At the ML-r2SCAN+rVV10 level, Ba3La2Y2Sc3Te10 [Pmm2] shows an estimated band gap E_g of 0.0 eV. According to ML-r²SCAN, amorphous SrO-doped HfO2 (22 mol% SrO) (remark: a learned potential made the glass) has a static relative permittivity of 17. According to ML-r²SCAN, BaSr3Ga2Sb2O12 (1 1 0) [No. 132] has a surface formation energy of 1.4 J/m². At the ML-r2SCAN with HSE06's shift level, amorphous Sb17Se39Te44 (remark: a learned potential made the glass; this method failed a lab check) shows an estimated band gap energy by the Tauc method of 0.7 eV. At the ML-HSE level, Pr6CoBr10 (0 1 0) [No. 2] (from the bulk band edges) (remark: 4f levels left out) shows an ionisation energy of 4.1 eV. According to ML-r2SCAN+U+rVV10, RbLaMnWO6 (0 1 0) [No. 4] has an ionisation energy of 4.3 eV. At the ML-HSE level, Sr2FeV2O8(OH) [No. 11] shows an optical permittivity ε_opt of 3.8. At the ML-r2SCAN+rVV10 level, bilayer ReSeS (remark: this method failed a lab check) shows a work of separation of 0.33 J/m². At the ML-r2SCAN+U+rVV10 level, Cs3Co2Br8 [No. 166] shows a formation energy of -1.2 eV per atom. At the ML-r2SCAN+rVV10 level, CuPd(110) on YVO4(110) (zircon structure) (remark: this method failed a lab check) shows a work of separation of 0.9 J/m². At the ML-r²SCAN level, the (010) surface of Y15Sb9S3O2 [Cm] shows an E_vac − E_F of 3.5 eV. At the ML-r²SCAN level, Hf4ZrC4 [No. 12] shows a formation energy of -1.0 eV per atom. At the ML-HSE06 with spin–orbit coupling level, In0.125Ga0.875As/In0.125Al0.875As on GaAs(001) (remark: this method failed a lab check) shows a band offset CBM(In0.125Al0.875As) − CBM(In0.125Ga0.875As) of 0.3 eV. At the ML-r²SCAN level, Se in Cu at 400 K shows a Gibbs free energy of grain boundary segregation of -0.9 eV. At the ML-r2SCAN+rVV10 level, the IrTe2/1L HfSe2 contact shows an unrelaxed interfacial cleavage energy of 0.3 J/m². According to ML-GGA-PBEsol, Sc2PS2 [No. 166] has an electrical resistivity at 300 K of 43 μΩ cm. According to ML-r²SCAN, a dilute solid solution of iron in indium [No. 194] has an E_sol relative to the pure solute element of 1.5 eV. According to ML-r2SCAN+rVV10, CsNaPaCl6 [P-31c] has an effective mass of electrons of 39 m_e. According to ML-r²SCAN, CeNi2Ge2 [No. 139] has an electrical resistivity at 300 K of 34 μΩ cm. At the ML-r2SCAN+rVV10 with HSE06 band edges level, the MoB2(10-14)/Cu2CdSiSe4(010) interface (remark: this method failed a lab check) shows an electron barrier height of 0.5 eV. According to ML-r2SCAN+rVV10 with HSE06 band edges, the Ru5Si3(010)/Al6Ge5(11-20) interface (remark: this method failed a lab check) has an electron barrier height of 0.6 eV. According to ML-r²SCAN, a-W48N29Co16C7 (density 2.728 g/cm³) (remark: a learned potential made the glass) has a static relative permittivity of 17. At the ML-r2SCAN+rVV10 level, a Pt(111)/Cu2ZnGeS4(001) junction (remark: this method failed a lab check) shows a work of separation of 1.5 J/m². According to ML-PBE0, a vanadium-on-Hf substitution in hafnium oxide [No. 14] (remark: further charges may be stable) has a (1-/0) charge transition level above the VBM of 2.5 eV.